Values estimated by a neural network (not first-principles results).

When monoclinic GeLuO₆SbSn [C2/c, monoclinic] is calculated with ML-r2SCAN meta-GGA, the optical dielectric constant is 4.54. When CsFeS2 [C2/c] is calculated with ML-HSE06 hybrid DFT, the optical dielectric constant is 4.29. When triclinic SrZn(OH)₄·H₂O [P1̄, triclinic] is calculated with ML-r2SCAN meta-GGA, the optical dielectric constant is 2.51. When CaAl3SO3 [P21] is calculated with ML-HSE06 hybrid DFT, the optical dielectric constant is 4.13. We ran ML-r2SCAN meta-GGA on tetragonal ordered Ba₁.₅Sr₀.₅ScTaO₆ [P4₂/mcm, tetragonal] and found that its optical dielectric constant is 4.49. We ran ML-HSE06, on the structure from r²SCAN+rVV10 on monoclinic As₃In₅Se₃ [Cm, monoclinic] and found that its high-frequency dielectric constant (HSE06) is 8.6. When rhombohedral ClCuF₆ [R3̄, rhombohedral] is calculated with ML-r²SCAN and HSE06, the optical dielectric constant is 4.85. We ran ML-HSE06 hybrid DFT on orthorhombic F₅HfO₂ [Cmmm, orthorhombic] and found that its optical dielectric constant is 3.50. We ran ML-HSE06 hybrid DFT on trigonal CaHfTe₆Y₂ [P3̄1m, trigonal] and found that its optical dielectric constant is 7.77. When rhombohedral As₁₂Ge₇OsP₄Zn₈ [R3̄, rhombohedral] is calculated with ML-r2SCAN meta-GGA, the optical dielectric constant is 15.0. When tetragonal Nd₂O₅SrZn [I4/mcm, tetragonal] is calculated with ML-HSE06 hybrid DFT, the optical dielectric constant is 4.07. When trigonal Cl₆InNaPa [P3̄1c, trigonal] is calculated with ML-HSE06 hybrid DFT, the optical dielectric constant is 2.95. We ran ML-HSE06 hybrid DFT on Ho7ScO12 [I212121] and found that its optical dielectric constant is 3.60. We ran ML-r2SCAN meta-GGA on triclinic Mg₅Pd₂S₁₇Se₃Sn₂ [P1̄, triclinic] and found that its optical dielectric constant is 6.38. We ran ML-r²SCAN and HSE06 on Cs3UF6 [C2/m] and found that its optical dielectric constant is 2.30. We ran ML-r2SCAN meta-GGA on monoclinic AlCuN₄SiZr [Pc, monoclinic] and found that its optical dielectric constant is 6.47. When orthorhombic BaCaO₄Si [P2₁2₁2₁, orthorhombic] is calculated with ML-HSE06 hybrid DFT, the optical dielectric constant is 3.08. When argyrodite ClLi₆O₅P is calculated with ML-r2SCAN meta-GGA, the optical dielectric constant is 2.57. We ran ML-r2SCAN meta-GGA on monoclinic O₁₅Tl₂W₄ [P2₁/c, monoclinic] and found that its optical dielectric constant is 5.00. When cubic Ba₂O₆SbTl [Fm3̄m, cubic] is calculated with ML-HSE06 hybrid DFT, the optical dielectric constant is 4.63. We ran ML-HSE06 hybrid DFT on Mn2O2(TeO3) [P-1] and found that its optical dielectric constant is 4.17. We ran ML-r²SCAN and r²SCAN+rVV10 on tetragonal Mg₃S₄V [I4/mmm, tetragonal] and found that its optical dielectric constant is 5.83. We ran ML-r2SCAN meta-GGA on orthorhombic InLuS₃ [Pnma, orthorhombic] and found that its optical dielectric constant is 6.52. When cubic GeS₂ [I2₁3, cubic] is calculated with ML-HSE06 hybrid DFT, the optical dielectric constant is 4.39. When tetragonal AlAs₂BaLi [I4̄, tetragonal] is calculated with ML-HSE06 hybrid DFT, the optical dielectric constant is 8.4. We ran ML-r2SCAN meta-GGA on rhombohedral B₃F₁₂FrMg [R3̄, rhombohedral] and found that its r2SCAN high-frequency relative permittivity is 1.86. When trigonal Ca₃H₉La [P3̄m1, trigonal] is calculated with ML-r2SCAN meta-GGA, the r2SCAN high-frequency relative permittivity is 4.96. We ran ML-r²SCAN+U and HSE06 on Mn2HfGe4O12 [P4/nbm] and found that its optical dielectric constant is 3.51. We ran ML-r2SCAN meta-GGA on rhombohedral ordered Ba₀.₅Sr₀.₅CrO₄ [R3̄, rhombohedral] and found that its optical dielectric constant is 3.35. We ran ML-r²SCAN+U and HSE06 on orthorhombic Mg₁₀Mn₃O₁₆ [Pmmm, orthorhombic] and found that its optical dielectric constant is 3.70. When orthorhombic Ca₂Hf₃O₂₀Sn₃Zr₃ [P2₁2₁2₁, orthorhombic] is calculated with ML-r2SCAN meta-GGA, the r2SCAN high-frequency relative permittivity is 4.16. When cubic B₆Mg₄O₁₂S [I4̄3m, cubic] is calculated with ML-HSE06 hybrid DFT, the optical dielectric constant is 2.81.